Crystal  Space group  Functional  Predicted electronic band gap [eV]
ScZrMo4  Pmn2_1, no. 31  ML-DFT-r2SCAN  0.00